Surrogate-model predictions for possibly hypothetical materials.

ML-r²SCAN run on YHf2Fe2Co15 [P4/nmm, #129] finished: bulk modulus K = 166 GPa
ML-r²SCAN run on Rb3BaCa2Al3P6 [P1, #1] finished: hole effective mass mh* = 1.52 m_e
ML-r²SCAN run on crystalline HfN on amorphous ZrO2 with 4.5 O/nm² between them (remark: a learned potential made the glass) finished: work of adhesion Wad for rigid separation = 5.53 J m⁻²
ML-r²SCAN run on PdV/amorphous ZrO2 (remark: a learned potential made the glass) finished: work of adhesion Wad for rigid separation = 2.41 J m⁻²